At the ML-HSE06 level, As2HfLa2N6 in #166 shows a predicted SOC-corrected band gap of 2.43 eV.
According to ML-HSE06, Ba2ScAlTe5 in Cmc21 has a predicted SOC-corrected band gap of 1.39 eV.